# Approximate values from a learned model (not calculations)

ML-r2SCAN with HSE06 band edges predicts that TaGe₂ deposited on diamond(001) (remark: this method failed a lab check) has an electron barrier of 4.15 eV.
ML-r2SCAN with HSE06 band edges gives Si-site Cu in monoclinic NaSi in #15 (Δμ at the growth limit of lowest defect ΔHf) (remark: further charges may be stable) a formation energy with Fermi level in mid gap of 1.31 eV.
ML-r2SCAN with HSE06 band edges gives Zr₂Rh deposited on ZnSe(001) (remark: this method failed a lab check) an electron barrier of 0.91 eV.
ML-HSE gives the orthorhombic Cs₄Zn₃F₁₀(100) surface in #64 (from the bulk band edges) an ionization energy of 7.33 eV.
ML-r²SCAN gives monoclinic In₄SiO₈ in #12 (temperature: 300 K) an isotopically pure lattice thermal conductivity of 4.7 W/(m K).
ML-r²SCAN predicts that C4H10Cl2NOP in P21/c (remark: without LO-TO splitting) has a top optical phonon of 3347 cm-1.
ML-r2SCAN+rVV10 predicts that a neutral Se vacancy in Pb7Ag36Se22 in Fm-3m (Se-rich) has a defect formation energy of 1.59 eV.
ML-r2SCAN+rVV10 with HSE06 band edges gives monolayer phosphorene on IrO2(110) (remark: this method failed a lab check) an electron barrier of 0.30 eV.
ML-r²SCAN gives a neutral missing O atom in tetragonal TiMnCu₂Ag₂O₇ in #140 (μ_O at the O-rich limit) a defect formation energy of 2.14 eV.
ML-r²SCAN predicts that monoclinic Ba₃V₄O₁₃ in #15 (remark: without LO-TO splitting) has a top optical phonon of 969 cm-1.
ML-r2SCAN+rVV10 with HSE06 band edges gives a P6₃/mmc MoSe₂(0001)/Fm3̄m Li₂O(111) stack, lattice match 2 a valence offset (film less substrate) of 0.22 eV.
ML-r2SCAN+U predicts that tetragonal Ag₂CuO₄ in #88 has a bulk modulus of 113 GPa.